Q: What does ML-r²SCAN+rVV10 with HSE06 band edges give for a SnSe2(0001) [P-3m1]/Sc2O3(100) [Ia-3] junction?
A: The valence offset (film less substrate) is 1.16 eV.

Q: What does ML-r²SCAN+U give for BaVTeO6 (Cmcm) (at a temperature of 300 K)?
A: The isotopically pure lattice thermal conductivity is 3.4 W/(m K).

Q: What does ML-r2SCAN meta-GGA give for Sn4GaSb3O13 (C2)?
A: The predicted band gap is 1.52 eV.

Task: estimate the ML-r²SCAN+D3 result for arsenic-antimony-sulfur glass (23 at.% As, 12 at.% Sb and 65 at.% S) (remark: a learned potential made the glass).
Answer: predicted gap without tail states 1.91 eV

Q: What does ML-r²SCAN+rVV10 give for monolayer MoS2 on Ti(11-20)?
A: The unrelaxed work of separation is 4.64 J/m².

Q: What does ML-r²SCAN+rVV10 give for Ba4MgNbNi (P4/mmm)?
A: The shear modulus is 9.5 GPa.

Task: estimate the ML-r2SCAN meta-GGA result for SrMg3Ga2 (P4_2/mmc).
Answer: shear modulus 28.1 GPa

Q: What does ML-r²SCAN+rVV10 give for the (0001) facet of InScTa2O8 (P-3m1)?
A: The ionization energy is 8.18 eV.

Task: estimate the ML-HSE06 with spin–orbit coupling result for a Si0.65625Ge0.3125Sn0.03125/Sn heterostructure on Si0.875Ge0.125(001) (remark: this method failed a lab check).
Answer: electron barrier from the first layer into the second 0.08 eV

Q: What does ML-r²SCAN+D3 give for germanium-arsenic-antimony-tellurium glass (44 at.% Ge, 10 at.% As, 16 at.% Sb and 30 at.% Te) (remark: a learned potential made the glass)?
A: The formation energy is 0.06 eV/atom.

Q: What does ML-r²SCAN+rVV10 give for KRbGa2Br12 (Imm2)?
A: The predicted band gap is 2.24 eV.

Task: estimate the ML-HSE06 hybrid DFT result for Hf2TiS6 (C2/m).
Answer: electronic permittivity 8.4

Q: What does ML-r²SCAN+rVV10 give for the (30-34) facet of La3BeBi5 (P6_3/mcm)?
A: The work function is 3.86 eV.

Q: What does ML-r²SCAN+rVV10 give for the NbC(001)/TiAl(101) interface (remark: this method failed a lab check)?
A: The work of separation is 2.80 J/m².

Q: What does ML-r²SCAN+rVV10 give for gallium-boron-tellurium-selenium glass (34 at.% Ga, 7 at.% B, 39 at.% Te and 20 at.% Se) (remark: a learned potential made the glass)?
A: The formation energy is -0.32 eV/atom.

Task: estimate the ML-r2SCAN meta-GGA result for Ca2CoZnC (P4/mmm).
Answer: plasma frequency 3.23 eV

Task: estimate the ML-r2SCAN meta-GGA result for the (10-14) facet of Au3Be4 (R-3).
Answer: work function 4.72 eV

Q: What does ML-r²SCAN+rVV10 give for Ti2O(0001) [P-3m1] with a RuAl(100) [Pm-3m] overlayer, fit 2 (remark: this method failed a lab check)?
A: The work of separation is 6.39 J/m².

Q: What does ML-r²SCAN+rVV10 with HSE06 band edges give for a BN(110) [F-43m]/LaAlO3(0001) [R-3c] junction?
A: The valence offset (film less substrate) is 1.94 eV.

Task: estimate the ML-r²SCAN+U result for Li2Ni2GaAlO6 (Pc) (at 300 K).
Answer: isotopically pure lattice thermal conductivity 17.9 W/(m K)

Task: estimate the ML-r²SCAN+rVV10 result for K4Rb3GaAu8S8 (Amm2) (remark: without LO-TO splitting).
Answer: highest zone-center phonon frequency 370 cm-1

Q: What does ML-r2SCAN meta-GGA give for the (110) surface of Cr6ZnAu (Fm-3m)?
A: The work function is 4.16 eV.

Q: What does ML-r²SCAN with HSE06 band edges give for phosphorus incorporated on the sulfur sublattice in Ag2MgSnS4 (I-4) (growth conditions giving the lowest defect formation energy) (remark: further charges may be stable)?
A: The formation energy with Fermi level in mid gap is 2.01 eV.

Task: estimate the ML-r²SCAN+rVV10 result for the 1L PdSe2/Cu3Au(111) interface.
Answer: unrelaxed work of separation 1.46 J/m²